These calculated values have been blurred a little, so none is exact

crystal; space group; system; functional; remark; result
HfO2; Pca21; complex of substitutional Ti on the Hf site and one Si atom in place of a host Hf atom at nearest-neighbour separation; approximate HSE06; -; pair binding energy at total charge -1 0.63 eV
wurtzite GaN; -; complex of one Li atom in place of a host Ga atom and Al on the Ga sublattice at nearest-neighbour separation; approximate HSE06; -; binding energy (positive if they attract) (Al_Ga(0) + Li_Ga(+1) → Al_Ga–Li_Ga(+1)) -0.15 eV
β-Ga2O3; -; complex of substitutional fluorine on the oxygen sublattice and nitrogen in place of one oxygen atom; approximate HSE06; -; stabilization energy of the pair in F_O(+1) + N_O(0) → F_O–N_O(+1) 0.24 eV
4H-SiC; -; Ge on Si's site next to P on C's site; approximate HSE06; -; binding energy of the neutral pair 0.33 eV
bulk 2H-WSe2; -; complex of Ta in place of one W atom and a W vacancy; approximate HSE06; -; CBM-referenced depth of ε(-1/-2) 0.78 eV
hafnon, HfSiO4; -; F_O-V_Si pair; approximate HSE06; "the host may rearrange around F_O–v_Si(0); F_O–v_Si can rearrange into a lower defect; v_Si can rearrange into a lower defect"; fixed-charge binding energy (q = 0) 2.17 eV
wurtzite AlN; -; Zn substituting for Al as a nearest neighbour of Si on the Al sublattice; approximate HSE06; at or just beyond a band edge in HSE06; position of the 0/-2 level above the VBM 6.03 eV
anatase TiO2; -; Al substituting for Ti; approximate HSE06; the host may rearrange around Al_Ti(+1); ε(+1/0) − E_V 0.52 eV